Estimates from a network trained on simulations for possibly hypothetical materials

Within ML-DFT (r2SCAN), LaN4Sr5 in C2/m is found to have an energy of formation of -0.86 eV per atom.

FeO8RbW2 in C2/c was studied in ML-DFT (r2SCAN), where its energy of formation equals -2.19 eV per atom.

Within ML-DFT-PBEsol, Y8MnAgPd7Au6 in C2/m is found to have an energy of formation of -0.75 eV per atom.

CaHfTiPt2 in I-4m2 was studied in ML-DFT (r2SCAN), where its energy of formation equals -0.92 eV per atom.

Within ML-r2SCAN+rVV10, CdMg2Se2Te in Cc is found to have an energy of formation of -1.09 eV per atom.

Within ML-DFT (r2SCAN), B4Be4W3 in I4/mmm is found to have an energy of formation of -0.21 eV per atom.

Within ML-DFT (r2SCAN), AuCr4HgS8 in F-43m is found to have an energy of formation of -0.78 eV per atom.

Rb3Tl2Ge3Pb4F18 in P-3m1 was studied in ML-DFT (r2SCAN), where its energy of formation equals -2.42 eV per atom.

Within ML-DFT (r2SCAN), Ca3Ir4Ga4 in I-43m is found to have an energy of formation of -0.66 eV per atom.

VZn15 in P-6m2 was studied in ML-DFT (r2SCAN), where its energy of formation equals 0.00 eV per atom.

Within ML-r2SCAN+rVV10, Ge5SSb4 in I4/mmm is found to have an energy of formation of 0.09 eV per atom.

Within ML-hybrid DFT (HSE06), BiF7OS in P21 is found to have an energy of formation of -2.03 eV per atom.

Within ML-DFT-PBEsol, CGeHf2Mo in P4mm is found to have an energy of formation of -0.56 eV per atom.

AsSSc2 in R-3m was studied in ML-r2SCAN+rVV10, where its energy of formation equals -1.90 eV per atom.

Within ML-r2SCAN+rVV10, Bi3Te2 in R-3m is found to have an energy of formation of -0.12 eV per atom.

Within ML-DFT (r2SCAN), Sc4Zr in C2/m is found to have an energy of formation of 0.07 eV per atom.

Within ML-DFT (r2SCAN), Al7GaIn8Sr3Y21 in Pmm2 is found to have an energy of formation of -0.48 eV per atom.

As6Ti3W in Pm-3 was studied in ML-DFT (r2SCAN), where its energy of formation equals -0.54 eV per atom.

Ag3AuGe4Sr2 in R3 was studied in ML-DFT (r2SCAN), where its energy of formation equals -0.33 eV per atom.

Within ML-r2SCAN+rVV10, B2BiGeO9Ta in R-3 is found to have an energy of formation of -2.38 eV per atom.

HfMo2Sc3 in P4/mmm was studied in ML-DFT (r2SCAN), where its energy of formation equals 0.09 eV per atom.

CuFeGa4O8 in P-1 was studied in ML-r2SCAN+U, where its energy of formation equals -1.87 eV per atom.

As2GeSeY4 in P2/m was studied in ML-DFT (r2SCAN), where its energy of formation equals -1.72 eV per atom.

In2Ga3N5 in Cmc21 was studied in ML-hybrid DFT (HSE06), where its energy of formation equals -0.28 eV per atom.